formula, space group, case, theory, median mean free path of heat carriers [nm]
Sn2Sr3O7, "I4/mmm, no. 139", evaluated at temperature T = 300 K, ML-r²SCAN+U, 6
Li2Y2FeS5, P21/m, at 300 K, ML-DFT-r2SCAN, 26